Surrogate-model predictions

Compound & Case & Functional & Remark & Ε(+1/0) above the valence band maximum [eV] \\
\hline
diamond & As_C-Ga_C complex & estimated HSE06 & shallow levels aren't counted & 0.93 \\